{"formula": "Ho1 Ir4 Sc3 Se14", "sg": "P6_3/m, No. 176", "xc": "ML-PBEsol+U", "remark": "without LO-TO splitting", "maximum zone-center phonon frequency (no LO-TO splitting) [cm-1]": 278}
{"formula": "Se1 Te1 W1", "sg": "R3m, No. 160", "xc": "ML-r2SCAN+rVV10", "remark": "without LO-TO splitting", "maximum zone-center phonon frequency (no LO-TO splitting) [cm-1]": 281}
{"formula": "Ac2 Ba3 O6", "sg": "Cmce, No. 64", "xc": "ML-DFT-r2SCAN", "remark": "without LO-TO splitting", "maximum zone-center phonon frequency (no LO-TO splitting) [cm-1]": 515}
{"formula": "Ba1 Ca2 Ga8 O16 Sr1", "sg": "Imm2, No. 44", "xc": "ML-r2SCANh", "remark": "without LO-TO splitting", "maximum zone-center phonon frequency (no LO-TO splitting) [cm-1]": 816}
{"formula": "Ta2NbNi3Sn2", "sg": "P6/mmm", "xc": "ML-DFT-r2SCAN", "remark": "without LO-TO splitting", "maximum zone-center phonon frequency (no LO-TO splitting) [cm-1]": 277}
{"formula": "Ag1 Ba2 O6 Sb1", "sg": "P1, No. 1", "xc": "ML-DFT-r2SCAN", "remark": "without LO-TO splitting", "maximum zone-center phonon frequency (no LO-TO splitting) [cm-1]": 683}
{"formula": "La1 Mo2 O6", "sg": "Pc, No. 7", "xc": "ML-r2SCAN+U", "remark": "without LO-TO splitting", "maximum zone-center phonon frequency (no LO-TO splitting) [cm-1]": 776}
{"formula": "N4 Nb1 Ti3", "sg": "Pm-3m, No. 221", "xc": "ML-DFT-r2SCAN", "remark": "without LO-TO splitting", "maximum zone-center phonon frequency (no LO-TO splitting) [cm-1]": 566}
{"formula": "Ca1 K2 O12 P4", "sg": "I-4, No. 82", "xc": "ML-DFT-r2SCAN", "remark": "without LO-TO splitting", "maximum zone-center phonon frequency (no LO-TO splitting) [cm-1]": 1253}
{"formula": "Cu1 O20 Ru4 Sr10", "sg": "I4/m, No. 87", "xc": "ML-r2SCAN+U+rVV10", "remark": "without LO-TO splitting", "maximum zone-center phonon frequency (no LO-TO splitting) [cm-1]": 746}
{"formula": "NaH2PO4", "sg": "Fdd2", "xc": "ML-DFT-r2SCAN", "remark": "without LO-TO splitting", "maximum zone-center phonon frequency (no LO-TO splitting) [cm-1]": 2820}
{"formula": "Cu4 Na2 S12 Si3 Sn3", "sg": "P3_121, No. 152", "xc": "ML-DFT-r2SCAN", "remark": "without LO-TO splitting", "maximum zone-center phonon frequency (no LO-TO splitting) [cm-1]": 562}